formula & theory & remark & electron barrier [eV] \\
\hline
monolayer PbI2 on TaN(100) & ML-r²SCAN+rVV10 with HSE06 band edges & this method failed a lab check & 0.54 \\
Pd(100)/ML α-In$_{2}$Se$_{3}$ (tetrahedral In down) contact & ML-r²SCAN+rVV10 with HSE06 band edges & this method failed a lab check & 0.42 \\
Ni(100)/ML WS$_{2}$ contact & ML-r²SCAN+rVV10 with HSE06 band edges & this method failed a lab check & 0.86 \\
monolayer MoS2 on W(111) & ML-r²SCAN+rVV10 with HSE06 band edges & this method failed a lab check & 0.72 \\
Cu(110)/ML SnSe contact & ML-r²SCAN+rVV10 with HSE06 band edges & this method failed a lab check & 0.56 \\
monolayer α-In2Se3 (tetrahedral In down) on WSi2(110) & ML-r²SCAN+rVV10 with HSE06 band edges & this method failed a lab check & 0.15 \\
Cd(10-10)/ML ZrNCl contact & ML-r²SCAN+rVV10 with HSE06 band edges & this method failed a lab check & 0.16 \\
monolayer GeSe on MoSi2(110) & ML-r²SCAN+rVV10 with HSE06 band edges & this method failed a lab check & 0.76 \\